Surrogate-model predictions

{"compound": "YMg(100)/TaNi₂(110) junction", "method": "ML-estimated r²SCAN+rVV10", "work of separation W_sep [J m-2]": 3.3}
{"compound": "TaN(101̄1) (P6̄m2)/Ti₅Si₃(101̄0) junction", "method": "ML-estimated r²SCAN+rVV10", "work of separation W_sep [J m-2]": 4.31}
{"compound": "ZrGe(010)/LaH₂(111) junction", "method": "ML-estimated r²SCAN+rVV10", "work of separation W_sep [J m-2]": 1.98}
{"compound": "TaN(101̄0) (P6̄2m)/LaOCl(001) junction", "method": "ML-estimated r²SCAN+rVV10", "remark": "this method failed a lab check: work of separation", "work of separation W_sep [J m-2]": 0.76}
{"compound": "FePd(001)/BeS(100) junction", "method": "ML-estimated r²SCAN+rVV10", "remark": "this method failed a lab check: work of separation", "work of separation W_sep [J m-2]": 2.03}
{"compound": "FePt(001)/Pt(111) junction", "method": "ML-estimated r²SCAN+rVV10", "work of separation W_sep [J m-2]": 5.19}
{"compound": "Sr₃SiO₅(110)/Rb₂Se(111) junction", "method": "ML-estimated r²SCAN+rVV10", "work of separation W_sep [J m-2]": 0.79}
{"compound": "B-terminated YB₂(0001) with a K(110) overlayer", "method": "ML-estimated r²SCAN+rVV10", "remark": "this method has passed no lab check, and failed one on pairs that react", "work of separation W_sep [J m-2]": 1.93}
{"compound": "InTaO₄(010) with a Ga(010) overlayer", "method": "ML-estimated r²SCAN+rVV10", "remark": "this method failed a lab check: a work of adhesion's change between two substrates", "work of separation W_sep [J m-2]": 1.31}
{"compound": "I4/mmm TaNi2(001) on P-3m1 BaMg2Bi2(10-11)", "method": "ML-estimated r²SCAN+rVV10", "remark": "this method failed a lab check: work of separation", "work of separation W_sep [J m-2]": 1.78}
{"compound": "Pt₂Si(101)/NdZn(111) junction", "method": "ML-estimated r²SCAN+rVV10", "work of separation W_sep [J m-2]": 3.23}
{"compound": "WB(001)/ferroelectric orthorhombic ZrO₂(100) junction", "method": "ML-estimated r²SCAN+rVV10", "remark": "this method failed a lab check: work of separation", "work of separation W_sep [J m-2]": 1.67}